{"compound": "Au3InSi2Ti2", "space_group": "Pmmm", "method": "ML-r2SCAN", "plasma frequency [eV]": 3.28}
{"compound": "film of Sc(0001) on BeO(11−20) (wurtzite structure)", "method": "ML-r2SCAN+rVV10 with HSE06 band edges", "electron barrier [eV]": 4.18}